Surrogate-model predictions for materials that may not exist.

ML-r²SCAN, quasi-harmonic to first order run on ErTiO [#166] finished: r2SCAN-calculated average linear thermal expansivity at room temperature = 8.3 10⁻⁶/K
ML-r²SCAN run on Ca6Sc6Se10O5 [#46] finished: direction-averaged coefficient of linear thermal expansion (CLTE) at room temperature = 12.7 10⁻⁶/K
ML-r²SCAN run on MnV2Se4 [C2/m] finished: direction-averaged coefficient of linear thermal expansion (CLTE) at room temperature = 13.3 10⁻⁶/K
ML-r²SCAN run on NdVO4 [I41/amd] finished: direction-averaged coefficient of linear thermal expansion (CLTE) at room temperature = 3.4 10⁻⁶/K
ML-r²SCAN+rVV10, quasi-harmonic to first order run on Mg3Se2S [#194] finished: r2SCAN-calculated average linear thermal expansivity at room temperature = 15.3 10⁻⁶/K
ML-r²SCAN, quasi-harmonic to first order run on La13Tl2In2Fe4 [#38] finished: r2SCAN-calculated average linear thermal expansivity at room temperature = 12.3 10⁻⁶/K
ML-r²SCAN, quasi-harmonic to first order run on ferric borate [#167] finished: r2SCAN-calculated average linear thermal expansivity at room temperature = 6.4 10⁻⁶/K
ML-r²SCAN, quasi-harmonic to first order run on ZnPdO2 [P42/mmc] finished: r2SCAN-calculated average linear thermal expansivity at room temperature = 3.4 10⁻⁶/K
ML-r²SCAN run on Y2Ni2Pt [#71] finished: direction-averaged coefficient of linear thermal expansion (CLTE) at room temperature = 11.6 10⁻⁶/K
ML-r²SCAN, quasi-harmonic to first order run on Y2InSi [#38] finished: r2SCAN-calculated average linear thermal expansivity at room temperature = 10.7 10⁻⁶/K
ML-r²SCAN run on Sr3TeO6 [P21/c] finished: direction-averaged coefficient of linear thermal expansion (CLTE) at room temperature = 8.9 10⁻⁶/K
ML-r²SCAN, quasi-harmonic to first order run on CuNi2SnPdO [P63/mmc] finished: r2SCAN-calculated average linear thermal expansivity at room temperature = 14.2 10⁻⁶/K
ML-r²SCAN run on Mo2CoC2 [#140] finished: direction-averaged coefficient of linear thermal expansion (CLTE) at room temperature = 6.3 10⁻⁶/K
ML-r²SCAN run on K4Al7InSb4O24 [Pm] finished: direction-averaged coefficient of linear thermal expansion (CLTE) at room temperature = 6.0 10⁻⁶/K
ML-r²SCAN run on Ag3AuS2 [R-3m] finished: direction-averaged coefficient of linear thermal expansion (CLTE) at room temperature = 9.1 10⁻⁶/K
ML-r²SCAN, quasi-harmonic to first order run on Ti4W2C5 [C2/m] finished: r2SCAN-calculated average linear thermal expansivity at room temperature = 5.3 10⁻⁶/K
ML-r²SCAN, quasi-harmonic to first order run on MgTm2 [#191] finished: r2SCAN-calculated average linear thermal expansivity at room temperature = 12.4 10⁻⁶/K
ML-r²SCAN, quasi-harmonic to first order run on Y2AgZn16 [#160] finished: r2SCAN-calculated average linear thermal expansivity at room temperature = 18.4 10⁻⁶/K
ML-r²SCAN, quasi-harmonic to first order run on BaNi12B6 [#166] finished: r2SCAN-calculated average linear thermal expansivity at room temperature = 9.6 10⁻⁶/K
ML-r²SCAN, quasi-harmonic to first order run on Sc2Pd3Al9 [#15] finished: r2SCAN-calculated average linear thermal expansivity at room temperature = 10.7 10⁻⁶/K
ML-r²SCAN, quasi-harmonic to first order run on ZrPa5ZnCu3 [#194] finished: r2SCAN-calculated average linear thermal expansivity at room temperature = 9.7 10⁻⁶/K
ML-r²SCAN+rVV10, quasi-harmonic to first order run on ordered Mg0.5Hg0.25Zn0.25S [#121] finished: r2SCAN-calculated average linear thermal expansivity at room temperature = 4.9 10⁻⁶/K
ML-r²SCAN, quasi-harmonic to first order run on Ti15VN16 [#229] finished: r2SCAN-calculated average linear thermal expansivity at room temperature = 7.1 10⁻⁶/K